- P63/mmc Ru(10-10) on Cmc21 Bi2GeO5(110): ML-r2SCAN+rVV10 (remark: this method failed a lab check) W$_{sep}$ 1.66 J/m^2
- SiO$_2$ (110) [I$\bar{4}$2d] on top of KHgF$_3$ (110) [Pm$\bar{3}$m]: ML-r2SCAN+rVV10 (remark: this method failed a lab check) W$_{sep}$ 1.95 J/m^2
- SrRuO$_3$ (100) [Pnma] on top of Dy$_2$O$_2$Te (103) [I4/mmm]: ML-r2SCAN+rVV10 (remark: this method failed a lab check) W$_{sep}$ 1.88 J/m^2
- TaN (10$\bar{1}$0) [P$\bar{6}$2m] on top of ZrO$_2$ (001) [P4$_2$/nmc]: ML-r2SCAN+rVV10 (remark: this method failed a lab check) W$_{sep}$ 3.04 J/m^2